Task: estimate the ML-r2SCAN+rVV10 result for amorphous Zn–Hf–Si–O (25 at.% Zn, 11.3 at.% Hf, 5.4 at.% Si and 58.3 at.% O) (remark: a learned potential made the glass).
Answer: ρ 6.40 g/cc

Task: estimate the ML-r2SCAN+rVV10 result for amorphous Zn80Co18Si2 oxide (remark: a learned potential made the glass).
Answer: ρ 5.45 g/cc

Task: estimate the ML-r2SCAN+rVV10 result for amorphous SiTeSe (atomic ratio Si:Te:Se = 29:18:53) (remark: a learned potential made the glass).
Answer: ρ 3.64 g/cc

Task: estimate the ML-r2SCAN+rVV10 result for amorphous Hf–La–Ta–O (22.4 at.% Hf, 9.3 at.% La, 2.8 at.% Ta and 65.6 at.% O) (remark: a learned potential made the glass).
Answer: ρ 8.41 g/cc

Q: What does ML-r2SCAN+rVV10 give for amorphous Si53Al24B18Zr5 oxynitride with 11% N (remark: a learned potential made the glass)?
A: The ρ is 2.54 g/cc.

Q: What does ML-r2SCAN+rVV10 give for amorphous B–Ca–O (24.9 at.% B, 18.8 at.% Ca and 56.2 at.% O) (remark: a learned potential made the glass)?
A: The ρ is 2.66 g/cc.

Q: What does ML-r2SCAN+rVV10 give for amorphous Sb33Si14In10Se43 (remark: a learned potential made the glass)?
A: The ρ is 4.93 g/cc.

Task: estimate the ML-r2SCAN+rVV10 result for amorphous Zr–Al–Y–O (18.2 at.% Zr, 12 at.% Al, 6.2 at.% Y and 63.6 at.% O) (remark: a learned potential made the glass).
Answer: ρ 4.81 g/cc

Q: What does ML-r²SCAN give for amorphous Fe₆Ni₃P (remark: a learned potential made the glass)?
A: The ρ is 7.75 g/cc.

Task: estimate the ML-r2SCAN+rVV10 result for amorphous GaTeSe (atomic ratio Ga:Te:Se = 48:43:9) (remark: a learned potential made the glass).
Answer: ρ 5.30 g/cc

Task: estimate the ML-r2SCAN+rVV10 result for amorphous Hf–Al–O–N (33.3 at.% Hf, 3.7 at.% Al, 44.7 at.% O and 18.3 at.% N) (remark: a learned potential made the glass).
Answer: ρ 9.41 g/cc

Task: estimate the ML-r²SCAN result for amorphous NbHfZn (atomic ratio Nb:Hf:Zn = 88:6:6) (remark: a learned potential made the glass).
Answer: ρ 8.59 g/cc

Task: estimate the ML-r2SCAN+rVV10 result for amorphous Zr–Ta–Hf–O (20.57 at.% Zr, 10.13 at.% Ta, 0.95 at.% Hf and 68.35 at.% O) (remark: a learned potential made the glass).
Answer: ρ 6.54 g/cc

Q: What does ML-r2SCAN+rVV10 give for amorphous Sn–Pb–Zn–O (23.7 at.% Sn, 8.8 at.% Pb, 5.7 at.% Zn and 61.8 at.% O) (remark: a learned potential made the glass)?
A: The ρ is 6.85 g/cc.

Task: estimate the ML-r2SCAN+rVV10 result for amorphous Te–Li–Zr–O (19.8 at.% Te, 12.7 at.% Li, 7.1 at.% Zr and 60.3 at.% O) (remark: a learned potential made the glass).
Answer: ρ 4.92 g/cc

Q: What does ML-r2SCAN+rVV10 give for amorphous Al–Si–O–N (19.1 at.% Al, 19.1 at.% Si, 51.9 at.% O and 9.9 at.% N) (remark: a learned potential made the glass)?
A: The ρ is 2.79 g/cc.